Estimates, from a fitted model

For each compound: ML-estimated Debye temperature Θ_D [K]; ML-estimated maximum zone-centre phonon frequency [cm⁻¹]; ML-estimated polycrystalline shear modulus [GPa]; ML-estimated volume per atom [Å³ per atom]
Al₃MoTe₂ | 250, 400, 34.2, 21.4
GeMg₂Zr | 414, 300, 55, 19.77
As₃Mn | 318, 280, 46.0, 18.72
OSi₂ | 527, 700, 45.0, 16.45
Ge₂Ru | 444, 310, 92, 15.29
Eu₃In₅O₁₂ | 400, 660, 63, 13.70
AlPt₄V | 308, 270, 100, 14.50
Fe₃LaN | 356, 480, 65, 14.00
Br₂Eu | 162, 150, 12.5, 31.8
hexagonal YRh₀.₀₆Ru₂.₉₄Si₂ (P6₃/m) | 462, 420, 97, 15.53
SbRhS3 | 277, 380, 30.8, 19.93
tetragonal YGa₆.₇₂Cu₅.₂₈ (I4/mmm) | 366, 270, 56, 15.00
LaNi2P0.68Ge1.32 | 333, 290, 51, 16.64
orthorhombic NdFe₄.₅Al₇.₅ (Immm) | 493, 400, 76, 15.00
Co₀.₈₅Fe₀.₁₅ | 440, 280, 78, 11.25
GaNi₂W | 251, 220, 55, 12.62
Mg4Pt7As6 | 216, 290, 35.2, 16.76
orthorhombic CsLiTe (Pnma) | 155, 300, 9.9, 35.4
CuHoIn₄ | 225, 190, 33.3, 22.2
Na3(CuO2)2 | 382, 630, 28.5, 12.59
HfSiPd₀.₉Rh₀.₁ | 366, 380, 94, 15.96
CoGeNb₄ | 406, 310, 99, 16.25
Ce₃Si₂ | 228, 290, 30.0, 26.6
Al₂O₄Sn | 429, 890, 42.2, 13.33
RbTe2In | 141, 180, 11.0, 36.9
Al₀.₀₅Re₂.₉₅B | 380, 510, 165, 12.22
NSnTa₂ | 270, 550, 71, 15.10
CuSnTb | 311, 190, 51, 21.5
Na₂PdSe₂ | 207, 240, 13.3, 22.5
Ag₂CdCr₂ | 255, 240, 36.9, 17.07
Ba₃Fe₂O₁₂Si₃ | 425, 1000, 43.0, 14.44
AlLiNi₂ | 464, 460, 61, 11.48